amorphous B43Al27Si16Ti14 oxide by ML-r2SCAN with HSE06's shift (remark: a learned potential made the glass; this method failed a lab check) → predicted Tauc bandgap E_g 4.55 eV
a-Sr0.55Si0.29B0.16O1.37 by ML-r2SCAN with HSE06's shift (remark: a learned potential made the glass; this method failed a lab check) → predicted Tauc bandgap E_g 5.63 eV
amorphous Al59As32La9 oxide by ML-r2SCAN with HSE06's shift (remark: a learned potential made the glass; this method failed a lab check) → predicted Tauc bandgap E_g 5.25 eV
a-Si0.76Ta0.24O2.12 by ML-r2SCAN with HSE06's shift (remark: a learned potential made the glass; this method failed a lab check) → predicted Tauc bandgap E_g 5.46 eV